Machine-learning estimates for known or invented materials:

We ran ML-r2SCAN+rVV10, quasi-harmonic to first order on La2Y3Bi3 intermetallic (No. 1) and found that its α_V/3 at 300 K (r2SCAN) is 11 ppm/°C.
We ran ML-r²SCAN on the AuGa2/O-terminated diamond(001) contact and found that its interface energy E_int is -2.2 J m-2.